monoclinic Pr2YCu2 in P21/m
functional: ML-r2SCAN
shear elastic modulus: 15 GPa

tetragonal Ca2NiIr3Sn4 in P-4m2
functional: ML-r2SCAN
K0: 112 GPa

tetragonal Zr3In2Al in P4/mmm, (001) surface plane
functional: ML-RPBE
ΔE_ads(CO) at the RPBE level: -2.1 eV

triclinic Sr23Ni24CrO72 in P1
functional: ML-r2SCAN+U, with HSE06's ε∞
static dielectric constant: 14

crystalline Ir3Hf on amorphous HfO2 with 2 O/nm² between them
functional: ML-r2SCAN
remark: a learned potential made the glass
W_sep (unrelaxed): 3.6 J/m2

monoclinic ordered BeSiAs1.5P0.5 in C2, Au_Be center
functional: ML-HSE06
remark: further charges may be stable
E(0/1-) - E_VBM: 0.5 eV

monoclinic BeAs2O6 in C2/m
functional: ML-HSE06
predicted band-gap energy: 4.8 eV

trigonal Mg2InPd3Au18 in P-3m1
functional: ML-r2SCAN
shear elastic modulus: 24 GPa

triclinic Lu10Bi8O27 in P1
functional: ML-HSE06
enthalpy of formation: -2.5 eV atom⁻¹

orthorhombic Te6PdPtSe8 in Iba2, T = 300 K
functional: ML-r2SCAN
κ_lat without phonon-isotope scattering: 0.8 W/m·K

film of La (111) on TiAl-ended Ti3AlC (001)
functional: ML-r2SCAN+rVV10
remark: this method failed a lab check
interfacial cleavage energy: 2.2 J/m2

glassy Si24.7La8.4Al6.8O36.1N24.1
functional: ML-r2SCAN
remark: a learned potential made the glass
energy of formation: -2.3 eV atom⁻¹